Surrogate-model predictions

Within ML-estimated HSE06, a beryllium–yttrium defect pair (Be_i–Y_Al) in sapphire (alumina) is found to have an Eb (Y_Al× + Be_i•• -> (Y_Al–Be_i)••, positive if bound) of 0.23 eV.